non-crystalline P₀.₅₄B₀.₄₆O₂.₀₄
functional: ML-r2SCAN with HSE06's shift
remark: a learned potential made the glass; this method failed a lab check
predicted Tauc optical gap: 7.60 eV

orthorhombic Hg₄Sb₂Te₃ (P222₁)
functional: ML-r2SCAN+rVV10
ΔHf: -0.06 eV atom⁻¹

non-crystalline Si₀.₈₇Y₀.₁₃O₁.₉₃₅
functional: an ML model of a learned potential
specific mass: 2.52 g/cc

non-crystalline AlSiOxNy (Al:Si = 51:49, O:N = 76:24)
functional: an ML model of a learned potential
specific mass: 2.74 g/cc

Pmn21 Cu3PSe4(010) on P63/mmc MoTe2(0001)
functional: ML-r2SCAN+rVV10 with HSE06 band edges
valence band lineup (Cu₃PSe₄ measured from MoTe₂): -0.05 eV

hexagonal Pr₃WO₆Cl₃(21-30) slab (P6₃/m)
functional: ML-r²SCAN
surface energy: 0.69 J/m^2

amorphous Mg54As26Al20 oxide
functional: ML-r2SCAN+rVV10
remark: a learned potential made the glass
gravimetric density: 3.63 g/cc

RbInSe4 (C2), (001) surface
functional: ML-r2SCAN+rVV10
surface energy: 0.23 J/m^2